{"formula": "amorphous Cr55Hf28N17 (2.467 g/cc)", "xc": "ML-r²SCAN", "remark": "a learned potential made the glass", "static relative permittivity εr": 16.8}
{"formula": "amorphous (B2O3)0.63(Y2O3)0.37", "xc": "ML-r²SCAN", "remark": "a learned potential made the glass", "static relative permittivity εr": 9.5}
{"formula": "amorphous (TiO2)0.677(ZnO)0.156(WO3)0.125(Ga2O3)0.042", "xc": "ML-r²SCAN", "remark": "a learned potential made the glass", "static relative permittivity εr": 23.6}
{"formula": "amorphous Ga28Te27Se45", "xc": "ML-r²SCAN", "remark": "a learned potential made the glass", "static relative permittivity εr": 17.1}
{"formula": "amorphous (SnO2)0.699(Ga2O3)0.205(WO3)0.096", "xc": "ML-r²SCAN", "remark": "a learned potential made the glass", "static relative permittivity εr": 13.7}
{"formula": "amorphous (ZnO)0.81(Li2O)0.107(Al2O3)0.083", "xc": "ML-r²SCAN", "remark": "a learned potential made the glass", "static relative permittivity εr": 10.8}
{"formula": "amorphous (SrO)0.83(Nb2O5)0.17", "xc": "ML-r²SCAN", "remark": "a learned potential made the glass", "static relative permittivity εr": 14.5}
{"formula": "amorphous Hf33Y32Ti29Ta6 oxide", "xc": "ML-r²SCAN", "remark": "a learned potential made the glass", "static relative permittivity εr": 21.6}
{"formula": "amorphous (SiO2)0.72(GeO2)0.23(ZrO2)0.05", "xc": "ML-r²SCAN", "remark": "a learned potential made the glass", "static relative permittivity εr": 4.49}
{"formula": "amorphous B50Nb50 oxide", "xc": "ML-r²SCAN", "remark": "a learned potential made the glass", "static relative permittivity εr": 12.0}
{"formula": "amorphous Al70Ba13Sc10Si7 oxide", "xc": "ML-r²SCAN", "remark": "a learned potential made the glass", "static relative permittivity εr": 9.6}
{"formula": "amorphous (SrO)0.621(Nb2O5)0.228(Al2O3)0.152", "xc": "ML-r²SCAN", "remark": "a learned potential made the glass", "static relative permittivity εr": 13.4}
{"formula": "amorphous (TeO2)0.75(SiO2)0.25", "xc": "ML-r²SCAN", "remark": "a learned potential made the glass", "static relative permittivity εr": 16.1}
{"formula": "amorphous Ti12Si29As20Se39", "xc": "ML-r²SCAN", "remark": "a learned potential made the glass", "static relative permittivity εr": 10.3}
{"formula": "amorphous Ti53Sb9Se29S9", "xc": "ML-r²SCAN", "remark": "a learned potential made the glass", "static relative permittivity εr": 19.4}
{"formula": "amorphous Ti67Si33 oxynitride with 7% N", "xc": "ML-r²SCAN", "remark": "a learned potential made the glass", "static relative permittivity εr": 15.7}